# Predictions of a model fitted to DFT for possibly hypothetical materials (not first-principles results)

Formula, Symmetry, Functional, Result
CsBr2Cl5, P1, ML-r2SCAN+rVV10 shifted to the HSE06 gap, refractive index at long wavelengths 1.98
VAu8Al2, Cm, ML-DFT-r2SCAN, density 14.8 g/cm³